Task: estimate the ML-r²SCAN+rVV10 result for YZn(110)/LaPb3(110) (remark: this method failed a lab check).
Answer: interfacial work of separation 1.85 J/m^2

Q: What does ML-r²SCAN+rVV10 give for Ti2C(100)/trigonal SiO2(10-11), fit 2 (remark: this method failed a lab check)?
A: The interfacial work of separation is 3.01 J/m^2.

Task: estimate the ML-r²SCAN+rVV10 result for HfW2(111)/MgO(100) (remark: this method failed a lab check).
Answer: interfacial work of separation 1.56 J/m^2

Q: What does ML-r²SCAN+rVV10 give for HgCdTe2(100) [zincblende (110)]/Nb2O5(100) (remark: this method failed a lab check)?
A: The interfacial work of separation is 0.30 J/m^2.

Q: What does ML-r²SCAN+rVV10 give for rhombohedral LaAlO3(01-12)/BiOI(001) (remark: this method failed a lab check)?
A: The interfacial work of separation is 0.36 J/m^2.

Task: estimate the ML-r²SCAN+rVV10 result for Sb2Se3(100)/cubic CsPbBr3(110) (remark: this method failed a lab check).
Answer: interfacial work of separation 0.23 J/m^2

Q: What does ML-r²SCAN+rVV10 give for Fm-3m TaN(100) on F-43m ScAuSn(110), fit 2 (remark: this method failed a lab check)?
A: The interfacial work of separation is 2.01 J/m^2.

Q: What does ML-r²SCAN+rVV10 give for R-3 CaSnF6(01-12) on Fm-3m K2O(111) (remark: this method failed a lab check)?
A: The interfacial work of separation is 0.44 J/m^2.

Q: What does ML-r²SCAN+rVV10 give for V3Sn(110)/Nb2C(100) (remark: this method failed a lab check)?
A: The interfacial work of separation is 5.37 J/m^2.

Task: estimate the ML-r²SCAN+rVV10 result for Mo5Si3(101)/Ti6O(0001) (remark: this method failed a lab check).
Answer: interfacial work of separation 4.91 J/m^2

Q: What does ML-r²SCAN+rVV10 give for Y2BiO2(103)/AlB2-type YSi2(10-10), fit 2 (remark: this method failed a lab check)?
A: The interfacial work of separation is 1.14 J/m^2.

Q: What does ML-r²SCAN+rVV10 give for Fm-3m TiN(100) on Fd-3m La2Zr2O7(110) (remark: this method failed a lab check)?
A: The interfacial work of separation is 0.92 J/m^2.

Task: estimate the ML-r²SCAN+rVV10 result for I4/mmm In(110) on P4/nmm BaHCl(001) (remark: this method failed a lab check).
Answer: interfacial work of separation 0.29 J/m^2

Q: What does ML-r²SCAN+rVV10 give for KHoS2(0001)/Ge(100), fit 2 (remark: this method failed a lab check)?
A: The interfacial work of separation is 0.37 J/m^2.

Q: What does ML-r²SCAN+rVV10 give for SrO(100)/CuGaSe2(101) (remark: this method failed a lab check)?
A: The interfacial work of separation is 0.57 J/m^2.

Task: estimate the ML-r²SCAN+rVV10 result for Pm-3m SrMg(110) on Fd-3m ZnGa2O4(110) (remark: this method failed a lab check).
Answer: interfacial work of separation 2.58 J/m^2

Task: estimate the ML-r²SCAN+rVV10 result for PbS(111)/La2Zr2O7(110) (remark: this method failed a lab check).
Answer: interfacial work of separation 0.53 J/m^2

Task: estimate the ML-r²SCAN+rVV10 result for Ti2O3(11-20)/AgIn5Se8(001) (remark: this method failed a lab check).
Answer: interfacial work of separation 0.71 J/m^2

Q: What does ML-r²SCAN+rVV10 give for Pm-3m CsHgF3(110) on P4mm BaTiO3(100) (remark: this method failed a lab check)?
A: The interfacial work of separation is 1.25 J/m^2.

Q: What does ML-r²SCAN+rVV10 give for F-43m GaAs(111)B on Pnma YCuS2(101) (remark: this method failed a lab check)?
A: The interfacial work of separation is 0.74 J/m^2.

Task: estimate the ML-r²SCAN+rVV10 result for hexagonal CdS(11-20)/AlGaN2(100) [wurtzite (11-20)] (remark: this method failed a lab check).
Answer: interfacial work of separation 1.09 J/m^2

Task: estimate the ML-r²SCAN+rVV10 result for DyCl3(010)/Cu(110), fit 3 (remark: this method failed a lab check).
Answer: interfacial work of separation 0.52 J/m^2

Task: estimate the ML-r²SCAN+rVV10 result for Ni3Ge(110)/BaTe2(101) (remark: this method failed a lab check).
Answer: interfacial work of separation 2.33 J/m^2

Q: What does ML-r²SCAN+rVV10 give for Ag(111)/Zr2N2S(0001) (remark: this method failed a lab check)?
A: The interfacial work of separation is 0.98 J/m^2.